Machine-learning estimates, not calculations

Compound, Method, Remark, Result
Sn(101) deposited on Ba2ZnN2(110), estimated r2SCAN+rVV10, this method failed a lab check: work of separation, work of interfacial separation 1 J/m2
trigonal Pr2O3(0001) deposited on Zn2V2O7(110), estimated r2SCAN+rVV10, -, work of interfacial separation 1.5 J/m2
Co2MnSi(110) deposited on NdAlO3(10-14), estimated r2SCAN+rVV10, this method failed a lab check: work of separation, work of interfacial separation 1.4 J/m2
LaH2(110) deposited on Sr3GeO(100), estimated r2SCAN+rVV10, this method failed a lab check: work of separation, work of interfacial separation 1.1 J/m2
CaTi2O4(010) deposited on NbSe2(0001), estimated r2SCAN+rVV10, -, work of interfacial separation 1.4 J/m2
Si3Ge(112) [diamond structure (110)] deposited on SrMoO4(001), estimated r2SCAN+rVV10, -, work of interfacial separation 0.8 J/m2
CuAl(11-2) deposited on RuSb2(010), estimated r2SCAN+rVV10, this method failed a lab check: work of separation, work of interfacial separation 1.6 J/m2
YCu5(0001) deposited on Y2C(0001), estimated r2SCAN+rVV10, -, work of interfacial separation 2.9 J/m2
WSi2(001) deposited on VNi3(001), estimated r2SCAN+rVV10, -, work of interfacial separation 4.7 J/m2
Zr2InN(0001) deposited on Co2FeAl(111), estimated r2SCAN+rVV10, -, work of interfacial separation 4.5 J/m2
Fddd Ag2SO4(011) on Fm-3m NaI(110), estimated r2SCAN+rVV10, -, work of interfacial separation 0.7 J/m2
Rh(100) deposited on Pt2Si3(0001), estimated r2SCAN+rVV10, -, work of interfacial separation 4.6 J/m2
Si3Ge(112) [diamond structure (110)] deposited on BaSiN2(010), estimated r2SCAN+rVV10, -, work of interfacial separation 0.6 J/m2
NbPd3(101) deposited on FePt(001), estimated r2SCAN+rVV10, -, work of interfacial separation 5.1 J/m2
Pm-3m PrCd(100) on Ia-3 AgSbF6(110), estimated r2SCAN+rVV10, this method failed a lab check: work of separation, work of interfacial separation 5 J/m2
CsICl2(01-12) deposited on RbLuS2(0001), estimated r2SCAN+rVV10, -, work of interfacial separation 0.2 J/m2
HoTl(100) deposited on CaTiO3(001), estimated r2SCAN+rVV10, this method failed a lab check: work of separation, work of interfacial separation 2.2 J/m2
Al(110) deposited on PtSb(10-10), estimated r2SCAN+rVV10, -, work of interfacial separation 1.7 J/m2
YAg(100) deposited on Y3Ge4(001), estimated r2SCAN+rVV10, -, work of interfacial separation 2.6 J/m2
Ir(111) deposited on Ni3Si(111), estimated r2SCAN+rVV10, -, work of interfacial separation 4.7 J/m2
Cu3Sn(100) deposited on BeSe(110), estimated r2SCAN+rVV10, this method failed a lab check: work of separation, work of interfacial separation 0.5 J/m2
WO2(111) (tugarinovite type) covered by Ir(001), estimated r2SCAN+rVV10, "this method has passed no lab check, and failed one on pairs that react", work of separation (WoS) 2.5 J/m2
La2BiO2(101) deposited on RbTbSe2(0001), estimated r2SCAN+rVV10, this method failed a lab check: work of separation, work of interfacial separation 0.5 J/m2
Dy(0001) deposited on LaTaO4(001), estimated r2SCAN+rVV10, this method failed a lab check: work of separation, work of interfacial separation 1.6 J/m2
Co2MnSn(110) deposited on TaRu(101), estimated r2SCAN+rVV10, -, work of interfacial separation 4.2 J/m2
P6/mmm YSi2(11-20) on I4/mmm Ba2HfS4(110), estimated r2SCAN+rVV10, this method failed a lab check: work of separation, work of interfacial separation 0.7 J/m2
Fd-3m SrPd2(111) on Pmc21 AlInN2(010) [wurtzite (10-10)], estimated r2SCAN+rVV10, this method failed a lab check: work of separation, work of interfacial separation 2 J/m2
V8N(100) deposited on Zn2SnO4(010) [spinel (110)], estimated r2SCAN+rVV10, this method failed a lab check: work of separation, work of interfacial separation 4.4 J/m2
Bi12GeO20(100) deposited on BaHBr(001), estimated r2SCAN+rVV10, -, work of interfacial separation 0.4 J/m2
Bi2O2Te(112) deposited on Gd3GaO6(110), estimated r2SCAN+rVV10, -, work of interfacial separation 1 J/m2
Ba2PCl(10-14) deposited on Na3OCl(110), estimated r2SCAN+rVV10, -, work of interfacial separation 0.6 J/m2
P-6m2 NbN(10-11) on Pnma NiSi(001), estimated r2SCAN+rVV10, -, work of interfacial separation 3.6 J/m2